Estimates for ideal, clean interfaces

NbN (10-11) [P-6m2] on VB2 (10-11) [P6/mmm] / ML-estimated r2SCAN+rVV10 / ideal work of separation (W_sep) 5.48 J/m2
SrAg5 (0001) [P6/mmm] on TiTc (100) [Pm-3m] / ML-estimated r2SCAN+rVV10 / ideal work of separation (W_sep) 2.42 J/m2
InGaAs2 (100) [P-4m2] [zincblende (110)] on CdSiAs2 (101) [I-42d] / ML-estimated r2SCAN+rVV10 / ideal work of separation (W_sep) 0.66 J/m2
HfO2 (110) [Fm-3m] on BaTiO3 (11-20) [R3m] / ML-estimated r2SCAN+rVV10 / ideal work of separation (W_sep) 2.01 J/m2
R-3c Fe2O3(0001) on R-3m Bi2Te2S(0001) / ML-estimated r2SCAN+rVV10 / ideal work of separation (W_sep) 0.48 J/m2
Bi12SiO20 (110) [I23] on ZrO2 (110) [Fm-3m] / ML-estimated r2SCAN+rVV10 / ideal work of separation (W_sep) 1.6 J/m2
P6/mmm YSi2(11-20) on Fm-3m Co2MnGe(110) / ML-estimated r2SCAN+rVV10 / ideal work of separation (W_sep) 2.92 J/m2
Pm-3m CsCl(110) on Pm-3m SrTiO3(110) / ML-estimated r2SCAN+rVV10 / ideal work of separation (W_sep) 0.69 J/m2